Estimates for ideal, clean interfaces

Crystal & Functional & Remark & Work of separation [J/m²] \\
\hline
Pm-3m TbHg(100) on Pmc21 AlGaN2(100) [wurtzite (11-20)] & ML-estimated r²SCAN+rVV10 & this method failed a lab check: work of separation & 3.24 \\
Cmcm HfSi2(010) on R-3c Fe2O3(01-12) & ML-estimated r²SCAN+rVV10 & this method failed a lab check: work of separation & 2.84 \\
Pm-3m LaMg(100) on I41/amd TiO2(101) & ML-estimated r²SCAN+rVV10 & this method failed a lab check: work of separation & 2.22 \\
monoclinic Ni$_3$Sn$_4$(100) on cubic YPd$_3$(111) & ML-estimated r²SCAN+rVV10 & - & 2.7 \\
trigonal La$_2$O$_2$S(0001) on hexagonal MoTe$_2$(0001) & ML-estimated r²SCAN+rVV10 & - & 0.37 \\
monoclinic MoO$_2$(100) on rhombohedral Ba$_3$P$_2$O$_8$(0001) & ML-estimated r²SCAN+rVV10 & this method failed a lab check: work of separation & 0.55 \\
Fm-3m Xe(111) on P312 SrGeTeO6(11-22) & ML-estimated r²SCAN+rVV10 & - & 0.17 \\
I4/mmm In(101) on F-43m YNiSb(110) & ML-estimated r²SCAN+rVV10 & this method failed a lab check: work of separation & 1.5 \\
Pm-3m LiTl(111) on P4/mbm Mo3B2(110) & ML-estimated r²SCAN+rVV10 & - & 2.57 \\
cubic HoTe(100) on tetragonal TaRu(101) & ML-estimated r²SCAN+rVV10 & - & 2.15 \\
orthorhombic BeSiN$_2$(010) on cubic Li$_2$S(111) & ML-estimated r²SCAN+rVV10 & - & 1.07 \\
rhombohedral KHoS$_2$(0001) on cubic InP(111)A & ML-estimated r²SCAN+rVV10 & - & 0.48 \\